Properties predicted by machine learning for known or invented materials

| compound | symmetry | case | method | remark | result |
|---|---|---|---|---|---|
| LaxY1−xScO3 (x = 0.5)/BaHfxTi1−xO3 (x = 0.5) heterostructure, strained to KTaO3 (001) | - | - | an ML model of a dielectric-dependent hybrid + SOC | this method failed a lab check | valence-band edge of La0.5Y0.5ScO3 above that of BaHf0.5Ti0.5O3 0.09 eV |
| CsRb2AuO | No. 123 | - | ML-r2SCAN+rVV10 | - | shear modulus 9.9 GPa |
| Fm-3m NaF(100)/Fm-3m LiBr(100) heterojunction | - | - | ML-r2SCAN+rVV10 with HSE06 band edges | - | valence-band edge of NaF above that of LiBr -2.73 eV |
| Ni10Zn11Al5 | No. 229 | - | ML-r2SCAN, quasi-harmonic to first order | - | mean linear thermal expansion coefficient at room temperature from r2SCAN 13.4 ppm/°C |
| PdSb–In2AsP(001) interface | - | - | ML-r2SCAN with HSE06 band edges | this method failed a lab check | n-SBH 0.04 eV |
| CaGa2O4 (calcium gallate) | No. 70 | point defect Ga_{Ca} | ML-HSE06 | further charges may be stable | ε(+/0) − Ev 3.38 eV |
| Tl8Sn4Po3Te9(001) | No. 4 | - | ML-r²SCAN | - | E_vac − E_VBM 4.54 eV |
| MnOF(011) | No. 14 | - | ML-r²SCAN | - | work function 5.89 eV |
| Mg0.64Al0.36O1.18 glass | - | - | an ML model of a learned potential | - | density 2.91 g/cm3 |
| amorphous Y21S47Te32 | - | - | ML-r2SCAN+rVV10 | a learned potential made the glass | formation energy -0.77 eV per atom |
| La3Mg5Ga | Imma | neutral Mg vacancy, Mg-rich | ML-r²SCAN | - | formation energy E_f 0.99 eV |
| BaSc3Ag2 | P6/mmm | (11-20) surface | ML-r²SCAN | - | surface formation energy 0.82 J m-2 |
| RuAl(110) on MoO2(−101) (tugarinovite structure) | - | - | ML-r2SCAN+rVV10 | this method failed a lab check | W_sep 2.05 J m-2 |
| ScCr(AsO4)2 | No. 148 | - | ML-r2SCAN+U | - | enthalpy of formation -2.10 eV per atom |
| AgNiPdO4 | No. 74 | - | ML-r2SCAN+U | - | bulk modulus 150 GPa |
| LiAsF6 (lithium hexafluoroarsenate) | No. 148 | - | ML-r²SCAN | - | bulk modulus 22.8 GPa |